Estimated by a model fitted to DFT

{"compound": "Pnma CaSnO₃(100) with a Fd3̄m Co₃O₄(100) overlayer", "method": "ML-predicted r2SCAN+rVV10", "work of separation [J/m²]": 2.08}
{"compound": "P6₃/mcm Zr₅Ge₃(101̄0) with a C2/m Pt₃Si(101̄) overlayer", "method": "ML-predicted r2SCAN+rVV10", "work of separation [J/m²]": 4.67}